Output of a DFT surrogate for known or invented materials:

| compound | method | specific interface energy γi [J m⁻²] |
|---|---|---|
| Nb3Ga2 contact on InGaP2(110) | ML-r2SCAN | 0.67 |
| IrGa contact on Si(111), with segregated Ag | ML-r2SCAN | 0.14 |
| Rh2P on Cd2SeTe(110) | ML-r2SCAN | 1.05 |
| ScGe on ZnO(0001) | ML-r2SCAN | -5.43 |
| HfGe on 6H-SiC(0001) | ML-r2SCAN | 1.87 |
| YSb contact on InGaP2(110) | ML-r2SCAN | 0.12 |
| V3Sb contact on CdS(0001) | ML-r2SCAN | 0.32 |
| InP3 contact on AlN(10-10) | ML-r2SCAN | 2.10 |
| VCo2Ga on ZnO(10-10) | ML-r2SCAN | 1.68 |
| TiC on CdTe(001) | ML-r2SCAN | 0.86 |
| RuO2 on α-Ga2O3(11-20) | ML-r2SCAN | 1.21 |
| Ti2In5 contact on SiGe(001) | ML-r2SCAN | 0.81 |
| V5Si3 on In2AsP(001) | ML-r2SCAN | 1.03 |
| Ta3Sn on GaAs(110) | ML-r2SCAN | 0.81 |
| Hf3Si2 on CdSe(10-10) | ML-r2SCAN | 0.17 |
| Lu5Si3 contact on Si(111), with segregated Sb | ML-r2SCAN | 0.61 |
| TiPt8 contact on α-Ga2O3(0001) | ML-r2SCAN | 1.20 |
| Ag3Sn contact on Ga2AsP(001) | ML-r2SCAN | 0.74 |
| Y contact on InP(001) | ML-r2SCAN | -3.67 |
| TaTe2 contact on AlGaN2(0001) | ML-r2SCAN | 1.29 |
| Co2Si on Si(001), with segregated S | ML-r2SCAN | 0.70 |
| NbB2 contact on BeTe(001) | ML-r2SCAN | 1.39 |
| TaNi2Ga contact on ZnO(0001) | ML-r2SCAN | 0.04 |
| Ni5Ga3 contact on In2AsP(110) | ML-r2SCAN | 0.91 |
| PtSn2 contact on GaSb(110) | ML-r2SCAN | 0.57 |
| ErH2 contact on c-BN(001) | ML-r2SCAN | 2.94 |
| ZrSi2 contact on AlGaAs2(110) | ML-r2SCAN | 0.65 |
| GdB2 on In2AsP(001) | ML-r2SCAN | -0.23 |
| Ca5Sb3 on Ga2AsP(110) | ML-r2SCAN | -0.02 |
| Hf3Si2 contact on 4H-SiC(000-1) | ML-r2SCAN | 1.85 |
| HfNi2Si2 contact on In2AsP(001) | ML-r2SCAN | 0.80 |
| PdSi on O-terminated diamond(111) | ML-r2SCAN | -4.21 |